Surrogate-model predictions

According to ML-predicted r2SCAN+rVV10, a film of hexagonal Ru(0001) on antifluorite Li2O(111) (remark: this method failed a lab check: work of separation) has a work of separation of 0.71 J/m².